Predictions of a model fitted to DFT for real and hypothetical materials (not calculations):

MgHg2 (space group P4/nmm), (111) slab by ML-r2SCAN meta-GGA → E_vac − EF 3.97 eV
As3TeSe3 (space group I-43m), (110) surface by ML-r²SCAN+rVV10 → E_vac − EF 4.70 eV
Er2ZnGa3 (space group P6_3/mmc), (10-10) slab by ML-r2SCAN meta-GGA → E_vac − EF 3.49 eV
Sr3IrSn3 (space group C2/m), (20-1) surface by ML-r2SCAN meta-GGA → E_vac − EF 2.43 eV
Fe6Te13 (space group Fmmm), (012) slab by ML-r2SCAN meta-GGA → E_vac − EF 4.83 eV
Y12Ni6Tl (space group Im-3), (111) slab by ML-r2SCAN meta-GGA → E_vac − EF 3.36 eV
V4MoMn (space group P4/mmm), (101) slab by ML-r²SCAN+rVV10 → E_vac − EF 3.86 eV
Cu7As3 (space group C2/m), (131) slab by ML-r2SCAN meta-GGA → E_vac − EF 4.77 eV
Sc4N (space group C2/m), (101) slab by ML-r2SCAN meta-GGA → E_vac − EF 3.31 eV
Fe3Co3Pt2 (space group Pmmm), (112) surface by ML-r2SCAN meta-GGA → E_vac − EF 4.88 eV
Sc4FeTe (space group C2/c), (310) slab by ML-r²SCAN+rVV10 → E_vac − EF 3.25 eV
Sr2Zn5Si (space group Cmcm), (111) slab by ML-r2SCAN meta-GGA → E_vac − EF 3.12 eV
HfRh3 (space group F-43m), (211) slab by ML-r2SCAN meta-GGA → E_vac − EF 4.31 eV
Cs5Zn6 (space group P4/mmm), (110) slab by ML-r2SCAN meta-GGA → E_vac − EF 1.89 eV
Co2VSn (space group Fm-3m), (110) slab by ML-r2SCAN meta-GGA → E_vac − EF 4.56 eV
Y3Ni4Zn2 (space group Amm2), (001) slab by ML-r2SCAN meta-GGA → E_vac − EF 2.98 eV